Estimated by a model fitted to DFT

film of CuAu3(110) on Cu(110) | ML-predicted r²SCAN+rVV10 | work of separation 3.12 J m-2
film of Pm(0001) on SrSe(100) | ML-predicted r²SCAN+rVV10 (remark: this method failed a lab check: work of separation) | work of separation 0.92 J m-2
film of hexagonal La(0001) on ZnGeP2(110) | ML-predicted r²SCAN+rVV10 (remark: this method failed a lab check: work of separation) | work of separation 2.45 J m-2
P-6m2 WC(10-11) on F-43m AlSb(111)B | ML-predicted r²SCAN+rVV10 (remark: this method failed a lab check: work of separation) | work of separation 2.72 J m-2
film of Yb(111) on Ca2Ge(100) | ML-predicted r²SCAN+rVV10 (remark: this method failed a lab check: work of separation) | work of separation 1.06 J m-2
Ag(111)/Ni2B(101) interface | ML-predicted r²SCAN+rVV10 (remark: this method has passed no lab check, and failed one on pairs that react) | work of separation 2.82 J m-2
film of Ta2Se(001) on Fe(110) | ML-predicted r²SCAN+rVV10 | work of separation 1.4 J m-2
film of Ca(100) on Ca3WO6(001) | ML-predicted r²SCAN+rVV10 (remark: this method failed a lab check: work of separation) | work of separation 1.71 J m-2
I4/mmm Cs2HgO2(001) on P63/mmc K3Sb(0001) | ML-predicted r²SCAN+rVV10 | work of separation 0.31 J m-2
film of SrNiF6(10-10) on MnF2(100) | ML-predicted r²SCAN+rVV10 | work of separation 0.4 J m-2
film of SrBi2O4(100) on K2Pt(110) | ML-predicted r²SCAN+rVV10 | work of separation 0.44 J m-2
film of LaMg2(111) on MgAu(111) | ML-predicted r²SCAN+rVV10 | work of separation 2.33 J m-2
film of BiCuS2(100) on Li2S(111) | ML-predicted r²SCAN+rVV10 | work of separation 0.46 J m-2
film of HoTl(111) on V5Si3(101) | ML-predicted r²SCAN+rVV10 | work of separation 3.07 J m-2
film of PdSi(101) on BaPdS2(010) | ML-predicted r²SCAN+rVV10 (remark: this method failed a lab check: work of separation) | work of separation 0.94 J m-2
film of Au(111) on TiTc(100) | ML-predicted r²SCAN+rVV10 | work of separation 3.67 J m-2
film of CuSe2(101) on LaTe(100) | ML-predicted r²SCAN+rVV10 | work of separation 2.16 J m-2
film of SrIn2O4(100) on hexagonal BN(0001) | ML-predicted r²SCAN+rVV10 | work of separation 0.37 J m-2
film of NbGa3(101) on LuIr2(100) | ML-predicted r²SCAN+rVV10 | work of separation 3.66 J m-2
film of Ti2GaC(0001) on BaCu2Se2(100) | ML-predicted r²SCAN+rVV10 (remark: this method failed a lab check: work of separation) | work of separation 3.37 J m-2
film of AuSn(0001) on HgPo(100) | ML-predicted r²SCAN+rVV10 | work of separation 1.45 J m-2
film of IrO2(101) on LaMg3(111) | ML-predicted r²SCAN+rVV10 | work of separation 4.97 J m-2
film of Y4C5(110) on As(0001) | ML-predicted r²SCAN+rVV10 | work of separation 1.18 J m-2
film of ThRh3(111) on AuSn4(001) | ML-predicted r²SCAN+rVV10 | work of separation 2.73 J m-2